- monoclinic HgSc4Ge4Si5Sb6 (space group No. 9): ML-r²SCAN predicted bandgap energy 0.00 eV
- tetragonal BaRhSn (space group No. 121): ML-r²SCAN intraband plasma frequency 2.74 eV
- PdCu on InAs(110): ML-r2SCAN with HSE06 band edges (remark: this method failed a lab check) Schottky barrier to the conduction band -0.37 eV
- cubic TiPtGe(110)/cubic SrO(100) heterostructure: ML-r2SCAN+rVV10 with HSE06 band edges barrier height for holes going from TiPtGe to SrO 3.29 eV
- NaCu2Ga3 (space group P4/nmm): ML-r²SCAN modulus of rigidity 22.1 GPa
- bilayer TiBr2: ML-r2SCAN+rVV10 (remark: this method failed a lab check) separation work 0.201 J/m²
- amorphous Al–Zr–Si–O–N (30.7 at.% Al, 6 at.% Zr, 3.6 at.% Si, 48.3 at.% O and 11.3 at.% N): ML-r²SCAN (remark: a learned potential made the glass) low-frequency dielectric constant 10.8
- AlP0.0625As0.9375/In0.5Ga0.5As0.1875P0.8125 heterojunction, coherently strained to (001)-oriented In0.5Al0.5As: ML-HSE06 + spin-orbit coupling (remark: this method failed a lab check) barrier height for holes going from AlAs0.9375P0.0625 to In0.5Ga0.5As0.1875P0.8125 -0.20 eV
- tetragonal Gd2Hf2InCuTe4S5 (space group No. 82): ML-r2SCAN+rVV10 bulk modulus 44.4 GPa
- tetragonal BaBeSb2 (101) (space group No. 139): ML-r2SCAN+rVV10 surface energy per unit area 0.63 J/m²
- amorphous Si53La25Sr22 oxide: ML-r²SCAN (remark: a learned potential made the glass) ΔE_f -3.26 eV atom⁻¹
- Mg0.3125Hg0.6875Se/MgTe0.375S0.625 heterojunction, coherently strained to (001)-oriented GaAs: ML-HSE06 + spin-orbit coupling (remark: this method failed a lab check) barrier height for electrons going from Hg0.6875Mg0.3125Se to MgS0.625Te0.375 1.64 eV